Values estimated by a neural network for possibly hypothetical materials

formula  symmetry  method  electrical resistivity at 300 K [micro-ohm cm]
Ru13Si3  Pm-3m  ML-DFT (PBEsol)  36